1. Ba4Ir8P7 (P4/mcc): ML-DFT-r2SCAN reflectance (550 nm) 40.2 %
2. ScAlInB3O9 (Pca21): ML-r2SCAN shifted to the HSE06 gap onset of direct absorption at 1 per μm 6.12 eV
3. yttrium tungsten oxide (Y₂W₂O₉) (Pbcn), point defect Hᵢ, in the growth regime where the defect forms most readily: ML-r2SCAN with HSE06 band edges (remark: further charges may be stable) formation energy with Fermi level at valence band top (charge +1) -2.43 eV
4. BaGe3SiO9 (P-6c2): ML-DFT-r2SCAN estimated least direct gap slope with log volume -5.96 eV
5. amorphous Ge₃₇P₃₉Se₂₄: ML-r2SCAN+rVV10 (remark: a learned potential made the glass) mean bond length 2.383 Å
6. lanthanum iron nickel silicide (La₂FeNi₃Si₄) (P4̄m2): ML-DFT-r2SCAN interband ε2 (1 eV) 32.8
7. intermetallic ThPd₅Au₂ (I4/mmm): ML-DFT-r2SCAN unscreened plasma energy of free electrons 3.69 eV
8. BaPrSc2 (P4/mmm): ML-DFT-r2SCAN bulk over shear modulus 1.64